About these data: all values are estimated by a machine-learned model of the named method and are neither calculated nor measured. Some random noise has been added.

In ML-DFT-HSE06, the binding energy (positive if they attract) (between neutral defects) associated with a Fe$_{i}$-Li$_{i}$ pair in 4H-SiC is 1.1 eV.
For the vacancy-Te pair (VGa–TeO) in beta-gallium sesquioxide, the binding energy of the complex for neutral pair from neutral constituents (positive means attraction) at the ML-DFT-HSE06 level of theory is 6.68 eV.
In the ML-DFT-HSE06 description of a defect pair of a Cr interstitial defect and Cu replacing Si in 4H-silicon carbide, the binding energy (positive if they attract) (between neutral defects) is about 4.4 eV.
Entry for interstitial Nb next to interstitial Ni in monoclinic HfO2 (P21/c): ML-DFT-HSE06 binding energy (positive if bound) for neutral pair from neutral constituents = 0.08 eV.
If ML-DFT-HSE06 is used for the carbon-lithium pair (C_O–Li_i) in alpha-quartz silicon dioxide, the resulting E_bind (neutral defects, energy released on pairing) is about 4.1 eV.
